{"compound": "Rh2RuO5", "space_group": "Pn-3", "method": "ML-r2SCAN and HSE06", "static dielectric constant": 16.3}
{"compound": "amorphous SiO2–TiO2 (81 mol% SiO2, 19 mol% TiO2)", "method": "ML-DFT-HSE06", "remark": "a learned potential made the glass", "estimated gap with tail states [eV]": 5.16}
{"compound": "CaTiN2", "space_group": "Pna21", "system": "titanium self-interstitial, in the growth that favours it most", "method": "ML-r2SCAN with HSE06 band edges", "remark": "further charges may be stable", "formation energy with Fermi level in mid gap [eV]": 1.44}
{"compound": "P63/mmc Mo2GaC(0001) on Cmcm Ta3N5(001)", "method": "ML-r2SCAN+rVV10 with HSE06 band edges", "remark": "this method failed a lab check", "electron barrier [eV]": 0.09}
{"compound": "SrSi on top of ZnS(001)", "method": "ML-r2SCAN with HSE06 band edges", "remark": "this method failed a lab check", "electron barrier [eV]": 0.77}
{"compound": "Ba3TiS5(001) on top of NaLuS2(0001), lattice match 2", "method": "ML-r2SCAN+rVV10 with HSE06 band edges", "valence offset (film less substrate) [eV]": 1.06}
{"compound": "AuIn2 on Cd2SeTe(110)", "method": "ML-DFT-r2SCAN", "interface energy [J/m²]": 0.51}
{"compound": "CaF2(111) covered by Ni(001)", "method": "ML-r2SCAN+rVV10", "remark": "this method failed a lab check", "work of separation [J/m²]": 0.60}
{"compound": "La12Ge8I3Br", "space_group": "P-6", "method": "ML-DFT-r2SCAN", "bulk modulus [GPa]": 50.0}
{"compound": "MgV2O6", "space_group": "C2/m", "system": "magnesium-site nickel", "method": "an ML model of the study of a defect (r2SCAN, against HSE06's band edges)", "remark": "further charges may be stable", "defect's formation energy in mid-gap, under the growth that favours it [eV]": 0.28}
{"compound": "HfNb3V2Te8S4", "space_group": "P1", "system": "interstitial sulfur (S_{i}) diffusion, path: the easiest", "method": "ML-r2SCAN+rVV10 on a learned potential's paths", "migration barrier [eV]": 0.68}
{"compound": "(10-13)-oriented BiTeCl surface", "space_group": "P63mc", "method": "ML-r2SCAN+rVV10", "surface energy [J/m2]": 0.36}
{"compound": "amorphous Nb38Hf30Ta19Ti13 oxide", "method": "ML-r2SCAN with HSE06's shift", "remark": "a learned potential made the glass; this method failed a lab check", "estimated Tauc gap [eV]": 4.28}
{"compound": "(100)-oriented Zr4Ti7Nb12InO48 surface", "space_group": "C2/m", "method": "ML-DFT-r2SCAN", "surface energy [J/m2]": 0.78}
{"compound": "Y4AsP3", "space_group": "Cmmm", "method": "ML-DFT-r2SCAN", "phonon-limited resistivity at 300 K [μΩ cm]": 29.4}
{"compound": "ε-GaSe(0001) on top of BaTe(100)", "method": "ML-r2SCAN+rVV10", "remark": "this method failed a lab check", "work of separation [J/m²]": 0.25}
{"compound": "(010)-oriented Ti63Fe surface", "space_group": "Fmm2", "method": "ML-DFT-r2SCAN", "surface energy [J/m2]": 2.04}
{"compound": "Al7GaMo24N40", "space_group": "Pbcm", "method": "ML-DFT-r2SCAN", "electronic permittivity": 14.2}
{"compound": "La0.5Bi0.5Sc0.5In0.5O3/K0.5Na0.5NbO3 heterojunction on Ba0.5Pb0.5Hf0.25Sn0.75O3(001)", "method": "an ML model of a dielectric-dependent hybrid + SOC", "remark": "this method failed a lab check", "electron barrier from the first layer into the second [eV]": -1.68}
{"compound": "Bi6Ge3WS18", "space_group": "P1", "system": "(1-11) surface", "method": "ML-DFT-r2SCAN", "surface energy [J/m2]": 0.26}
{"compound": "(10-10)-oriented Hf6OsTe2 surface", "space_group": "P-62m", "method": "ML-DFT-r2SCAN", "work function [eV]": 3.71}
{"compound": "Ra2SrTaCrN9", "space_group": "P-1", "system": "(001) surface", "method": "ML-DFT-r2SCAN", "surface energy [J/m2]": 0.46}
{"compound": "amorphous Ge41Te13Se46 (at.%)", "method": "ML-r2SCAN+rVV10", "remark": "a learned potential made the glass", "formation energy [eV/atom]": -0.11}
{"compound": "Sc2Hf3Cd2C4", "space_group": "P-3m1", "system": "(0001) surface", "method": "ML-RPBE", "adsorption energy of O by RPBE [eV]": 0.80}
{"compound": "Sc3Si2Al", "space_group": "P4/mmm", "system": "neutral silicon-site vacancy, Si-rich", "method": "ML-DFT-r2SCAN", "formation energy [eV]": 1.27}
{"compound": "Ti17.6La6.9Si6.2Hf3.8O65.5 glass", "method": "ML-DFT-r2SCAN", "remark": "a learned potential made the glass", "static dielectric constant": 20.3}
{"compound": "Sr0.5Ca0.5Zr0.75Ti0.25O3/LaGa0.25Sc0.75O3 on BiInO3(001)", "method": "an ML model of a dielectric-dependent hybrid + SOC", "remark": "this method failed a lab check", "electron barrier from the first layer into the second [eV]": 1.73}
{"compound": "Dy2Mo2O7", "space_group": "I41/a", "method": "ML-r2SCAN+U", "shear modulus [GPa]": 94}
{"compound": "CsTiSeS2", "space_group": "P-1", "method": "ML-r2SCAN+rVV10", "mean lattice thermal conductivity with one isotope of each element at 300 K by the Boltzmann equation in r2SCAN [W/(m K)]": 1.02}
{"compound": "Mn16Cr15SeO48", "space_group": "P-1", "method": "ML-r2SCAN+U", "formation energy [eV/atom]": -2.16}
{"compound": "Cr2O", "space_group": "Pn-3m", "method": "ML-r2SCAN+rVV10", "shear modulus [GPa]": 53}
{"compound": "ScTa2Ir9", "space_group": "Im-3m", "method": "ML-DFT-r2SCAN", "plasma frequency [eV]": 5.30}